compound & method & remark & mass density ρ$_m$ [g/cm³] \\
\hline
amorphous Ba73Zr27 oxide & ML-r2SCAN+rVV10 & a learned potential made the glass & 5.37 \\
amorphous Ge86W8Mg6 oxide & ML-r2SCAN+rVV10 & a learned potential made the glass & 3.92 \\
amorphous Al80Sr17Sc3 oxynitride with 20% N & ML-r2SCAN+rVV10 & a learned potential made the glass & 3.38 \\
a-Zr-Si-Ti-O (cation ratio Zr:Si:Ti = 48:40:12) & ML-r2SCAN+rVV10 & a learned potential made the glass & 3.94 \\
amorphous Si-doped TiO$_2$ (15 cation % Si) & ML-r2SCAN+rVV10 & a learned potential made the glass & 3.62 \\
amorphous Zr63Al33Fe4 oxide & ML-r2SCAN+rVV10 & a learned potential made the glass & 4.88 \\
a-Se-Te-As (20 at.% Te and 18 at.% As, balance Se) & ML-r2SCAN+rVV10 & a learned potential made the glass & 4.69 \\
a-P-B-Co-Al (37 at.% B, 16 at.% Co and 7 at.% Al, balance P) & ML-r2SCAN & a learned potential made the glass & 4.27 \\
amorphous scandium hafnium lanthanum oxide (Hf/(Sc+Hf+La) = 0.39, La/(Sc+Hf+La) = 0.11) & ML-r2SCAN+rVV10 & a learned potential made the glass & 6.54 \\
a-SiBON (22.5 at.% Si, 14.4 at.% B, 56.2 at.% O and 6.9 at.% N) & ML-r2SCAN+rVV10 & a learned potential made the glass & 2.12 \\
amorphous Zr70Al18Si12 oxide & ML-r2SCAN+rVV10 & a learned potential made the glass & 4.79 \\
amorphous Si28Ge9Te59S4 & ML-r2SCAN+rVV10 & a learned potential made the glass & 4.37 \\
amorphous Ga61Ge25Sn14 oxide & ML-r2SCAN+rVV10 & a learned potential made the glass & 5.24 \\
amorphous Fe44B32Si24 & ML-r2SCAN & a learned potential made the glass & 6.01 \\
amorphous In84Bi16 oxide & ML-r2SCAN+rVV10 & a learned potential made the glass & 7.20 \\
a-ZrON (37.4 at.% Zr, 38.2 at.% O and 24.4 at.% N) & ML-r2SCAN+rVV10 & a learned potential made the glass & 5.59 \\
amorphous Ge-doped SiO$_2$ (24 cation % Ge) & ML-r2SCAN+rVV10 & a learned potential made the glass & 2.57 \\
amorphous hafnium titanium tantalum oxide (Ti/(Hf+Ti+Ta) = 0.31, Ta/(Hf+Ti+Ta) = 0.17) & ML-r2SCAN+rVV10 & a learned potential made the glass & 7.63 \\
a-S-Se (27 at.% Se, balance S) & ML-r2SCAN+rVV10 & a learned potential made the glass & 2.63 \\
amorphous Mg62Mo38 oxide & ML-r2SCAN+rVV10 & a learned potential made the glass & 4.52 \\
amorphous Fe66P22La12 & ML-r2SCAN & a learned potential made the glass & 6.66 \\
W-P amorphous alloy (9 at.% P, balance W) & ML-r2SCAN & a learned potential made the glass & 16.65 \\
amorphous tin germanium gallium oxide (Ge/(Sn+Ge+Ga) = 0.16, Ga/(Sn+Ge+Ga) = 0.1) & ML-r2SCAN+rVV10 & a learned potential made the glass & 6.15 \\
a-HfLaON (31.8 at.% Hf, 9 at.% La, 23.7 at.% O and 35.5 at.% N) & ML-r2SCAN+rVV10 & a learned potential made the glass & 9.10 \\